Machine-learning estimates, not calculations

## cubic Pt (110)/InSe (0001) [P-6m2]
ML-estimated r2SCAN+rVV10 results
remark: this method failed a lab check: work of separation
W_sep: 1.27 J/m^2

## hexagonal WN (10-10)/orthorhombic LaOS (111)
ML-estimated r2SCAN+rVV10 results
remark: this method failed a lab check: work of separation
W_sep: 0.81 J/m^2

## tetragonal CoPt (001)/orthorhombic Zr2Se (100)
ML-estimated r2SCAN+rVV10 results
W_sep: 3.73 J/m^2

## hexagonal NiSb (10-10)/cubic HoTl (100)
ML-estimated r2SCAN+rVV10 results
W_sep: 2.59 J/m^2

## monoclinic CuAl (001)/hexagonal PdTe (10-10)
ML-estimated r2SCAN+rVV10 results
W_sep: 1.9 J/m^2

## tetragonal CoPt (001)/tetragonal Nb4O5 (101)
ML-estimated r2SCAN+rVV10 results
W_sep: 2.67 J/m^2

## tetragonal Hf5Te4 (100)/tetragonal Zr3Ge (100)
ML-estimated r2SCAN+rVV10 results
W_sep: 1.69 J/m^2

## Fm-3m Ir2P(110) on P-3m1 Ag2F(10-10)
ML-estimated r2SCAN+rVV10 results
W_sep: 1.91 J/m^2

## orthorhombic PtSi (101)/hexagonal CaAgAs (10-10)
ML-estimated r2SCAN+rVV10 results
remark: this method failed a lab check: work of separation
W_sep: 2.06 J/m^2

## trigonal CaMg2As2 (0001)/rhombohedral MgAl2Se4 (0001)
ML-estimated r2SCAN+rVV10 results
W_sep: 0.27 J/m^2

## P21/c MoO2(100) on Pnna BiTaO4(010)
ML-estimated r2SCAN+rVV10 results
remark: this method failed a lab check: work of separation
W_sep: 1.29 J/m^2

## hexagonal Os (10-11)/cubic Cu3VSe4 (100)
ML-estimated r2SCAN+rVV10 results
remark: this method failed a lab check: work of separation
W_sep: 1.84 J/m^2

## tetragonal Ti5Se4 (110)/cubic CoGa (110)
ML-estimated r2SCAN+rVV10 results
W_sep: 1.51 J/m^2

## orthorhombic V2MoO8 (010)/monoclinic As2Te3 (001)
ML-estimated r2SCAN+rVV10 results
W_sep: 0.65 J/m^2

## tetragonal BaMoO4 (001)/orthorhombic BaZnF4 (010)
ML-estimated r2SCAN+rVV10 results
W_sep: 0.57 J/m^2

## orthorhombic PtGeSe (010)/orthorhombic PbZrO3 (001)
ML-estimated r2SCAN+rVV10 results
W_sep: 0.73 J/m^2